These calculated values have been blurred a little, so none is exact

ferroelectric orthorhombic hafnium(IV) oxide, N dopant on an O site next to the O vacancy (NO–VO); approximate HSE06 (remark: a level of N_O–v_O may be missing); binding energy (positive if they attract) (N_O(-1) + v_O(-2) → N_O–v_O(-3)) 0.14 eV